Machine-learning estimates, not calculations

SiC (space group P63mc), vacancy-assisted S on C sites (with V_C) with charge +2, 4H by surrogate HSE06 → migration barrier 4.15 eV